crystal	symmetry	theory	intrinsic resistivity at 300 K [μΩ cm]
AuSb	Fm-3m	ML-r2SCAN meta-GGA	11.4
ordered TiSn0.5Si0.5	P21/m	ML-r2SCAN meta-GGA	38.1